Estimates for ideal, clean interfaces

SrCl2(111) deposited on cubic CsPbBr3(100) | ML-estimated r²SCAN+rVV10 | work of separation: 0.3 J/m²
R-3m Cs2O(0001) on P-3m1 CaZn2As2(0001) | ML-estimated r²SCAN+rVV10 | work of separation: 0.38 J/m²
Ir2P(111) deposited on hexagonal BN(0001) | ML-estimated r²SCAN+rVV10 (remark: this method failed a lab check: work of separation) | work of separation: 0.3 J/m²
NiB(010) deposited on LiPd(10-10) | ML-estimated r²SCAN+rVV10 | work of separation: 2.98 J/m²
LaCu2(0001) deposited on cubic GeTe(111) | ML-estimated r²SCAN+rVV10 (remark: this method failed a lab check: work of separation) | work of separation: 1.63 J/m²
Ni(001)/SrSnO3(001) | ML-estimated r²SCAN+rVV10 (remark: this method failed a lab check: a work of adhesion's change between two substrates) | work of separation: 2.3 J/m²
As(0001) deposited on CaCN2(11-20) | ML-estimated r²SCAN+rVV10 (remark: this method failed a lab check: work of separation) | work of separation: 0.36 J/m²
Bi3Se4(0001) deposited on Ti3Al(10-10) | ML-estimated r²SCAN+rVV10 | work of separation: 2.92 J/m²
Be(0001) on Mg-ended KMgF3(001) (cubic perovskite structure) | ML-estimated r²SCAN+rVV10 (remark: this method failed a lab check: a work of adhesion's change between two substrates) | work of separation: 0.37 J/m²
Fd-3m LaNi2(100) on I4/mmm Y2BiO2(101) | ML-estimated r²SCAN+rVV10 | work of separation: 2.05 J/m²
Dy2O2Te(103) deposited on BaTe3(100) | ML-estimated r²SCAN+rVV10 | work of separation: 0.43 J/m²
SrPd5(10-10) deposited on ZnV2O6(001) | ML-estimated r²SCAN+rVV10 (remark: this method failed a lab check: work of separation) | work of separation: 1.64 J/m²
ScPd3(100) deposited on ThGe(100) | ML-estimated r²SCAN+rVV10 | work of separation: 2.98 J/m²
Pt2B(0001) deposited on ZnAs(010) | ML-estimated r²SCAN+rVV10 (remark: this method failed a lab check: work of separation) | work of separation: 2.25 J/m²
IrSi(010) deposited on Cu2ZnSiS4(010) | ML-estimated r²SCAN+rVV10 (remark: this method failed a lab check: work of separation) | work of separation: 1.21 J/m²
P6/mmm AlB2(0001) on I41md NbP(101) | ML-estimated r²SCAN+rVV10 | work of separation: 3.01 J/m²